Properties predicted by machine learning for possibly hypothetical materials (not calculations).

UN2C (space group R-3m) by ML-r2SCAN => modulus of elasticity 155 GPa
cubic Ac3GeNaTe3 (space group Pm-3m, #221) by ML-r2SCAN+rVV10 => modulus of elasticity 71 GPa
monoclinic Au6Zn5 (space group C2/m, #12) by ML-r2SCAN => modulus of elasticity 68 GPa
triclinic F6IrMn (space group P-1, #2) by ML-r2SCAN+U => modulus of elasticity 46 GPa
tetragonal B2CNdPt2 (space group I4/mmm, #139) by ML-r2SCAN => modulus of elasticity 226 GPa
trigonal Pt2RuTe6 (space group P-31m, #162) by ML-r2SCAN+rVV10 => modulus of elasticity 85 GPa
triclinic Co13Pt2 (space group P-1, #2) by ML-r2SCAN => modulus of elasticity 230 GPa
tetragonal Al4CoSc2Si2 (space group I4/mmm, #139) by ML-r2SCAN => modulus of elasticity 185 GPa
triclinic C16H13ClO3S (space group P-1, #2) by ML-r2SCAN => modulus of elasticity 12 GPa
Sr6Mg2Ti2In4Ir (space group C2/m) by ML-r2SCAN => modulus of elasticity 49 GPa
tetragonal CoHf2Nb9 (space group P4/mmm, #123) by ML-r2SCAN => modulus of elasticity 113 GPa
rhombohedral Ca2Nb3O8 (space group R32, #155) by ML-r2SCAN => modulus of elasticity 116 GPa
TcRu7C4S8 (space group P4mm) by ML-r2SCAN => modulus of elasticity 227 GPa
orthorhombic O13Re2Se2 (space group Pba2, #32) by ML-r2SCAN+rVV10 => modulus of elasticity 48 GPa
Fe9Rh2 (space group C2/m) by ML-r2SCAN => modulus of elasticity 218 GPa
orthorhombic CrF7Na2Sn (space group Imma, #74) by ML-r2SCAN+U => modulus of elasticity 62 GPa